According to ML-hybrid DFT (HSE06), v$_{\mathrm{Cu}}$ in chalcopyrite AlCuTe$_2$ (remark: further charges may be stable) has a transition level below conduction band (0/-1) of 2.2 eV.
At the ML-hybrid DFT (HSE06) level, Mn on Zn's site in ZnCN2 (I-42d) (remark: further charges may be stable) shows a transition level below conduction band (0/-1) of 0.6 eV.
At the ML-hybrid DFT (HSE06) level, interstitial H in YPdBi (F-43m) (remark: further charges may be stable) shows a transition level below conduction band (0/-1) of 0.2 eV.
According to ML-DD-RSH-CAM, Li$_{\mathrm{Be}}$ in monoclinic AsBe$_2$P$_3$Si$_2$ (C2, monoclinic) (remark: further charges may be stable) has a transition level below conduction band (0/-1) of 1.7 eV.
At the ML-r2SCAN with HSE06 band edges level, v$_{\mathrm{Mo}}$ in orthorhombic calcium molybdenum nitride Ca$_3$MoN$_4$ (Pmn2$_1$, orthorhombic) (remark: further charges may be stable) shows a transition level below conduction band (0/-1) of 1.0 eV.
At the ML-hybrid DFT (HSE06) level, v$_{\mathrm{O}}$ in monoclinic holmium niobium oxide HoNbO$_4$ (C2/c, monoclinic) (remark: further charges may be stable; 4f levels left out) shows a transition level below conduction band (0/-1) of 0.6 eV.
At the ML-r2SCAN with HSE06 band edges level, W$_{\mathrm{Ta}}$ in monoclinic lithium tantalum oxide Li$_3$TaO$_4$ (C2/c, monoclinic) (remark: further charges may be stable) shows a transition level below conduction band (0/-1) of 1.3 eV.
According to ML-hybrid DFT (HSE06), Se$_{\mathrm{P}}$ in orthorhombic zinc tin phosphide ZnSnP$_{14}$ (Pnma, orthorhombic) (remark: further charges may be stable) has a transition level below conduction band (0/-1) of 0.4 eV.
At the ML-DD-RSH-CAM level, H$_{\mathrm{i}}$ in cubic lithium niobium oxide Li$_3$NbO$_4$ (I$\bar{4}$3m, cubic) (remark: further charges may be stable) shows a transition level below conduction band (0/-1) of 1.4 eV.
According to ML-DD-RSH-CAM, Ca on Cd's site in Ca6Cd3Ge8Se4S13 (P4mm) (remark: further charges may be stable) has a transition level below conduction band (0/-1) of 0.0 eV.
At the ML-r2SCAN+rVV10 with HSE06 band edges level, I$_{\mathrm{O}}$ in monoclinic tin oxide Sn$_3$O$_4$ (P2$_1$/c, monoclinic) (remark: further charges may be stable) shows a transition level below conduction band (0/-1) of 0.2 eV.
According to ML-r2SCAN+rVV10 with HSE06 band edges, B$_{\mathrm{Ge}}$ in monoclinic GeS$_2$ (P2$_1$/c, monoclinic) (remark: further charges may be stable) has a transition level below conduction band (0/-1) of 2.4 eV.
At the ML-hybrid DFT (HSE06) level, Nb$_{\mathrm{Y}}$ in rhombohedral FOY (R$\bar{3}$m, rhombohedral) (remark: further charges may be stable) shows a transition level below conduction band (0/-1) of 1.3 eV.
According to ML-r2SCAN+rVV10 with HSE06 band edges, Te vacancy in LiSbTe2 (R-3m) (remark: further charges may be stable) has a transition level below conduction band (0/-1) of 0.4 eV.
According to ML-r2SCAN with HSE06 band edges, Li$_{\mathrm{Mg}}$ in cubic Mg$_4$N$_{12}$OP$_6$ (I$\bar{4}$3m, cubic) (remark: further charges may be stable) has a transition level below conduction band (0/-1) of 4.6 eV.
At the ML-hybrid DFT (HSE06) level, As$_{\mathrm{i}}$ in cubic scandium arsenide ScAs (F$\bar{4}$3m, cubic) (remark: further charges may be stable) shows a transition level below conduction band (0/-1) of 1.2 eV.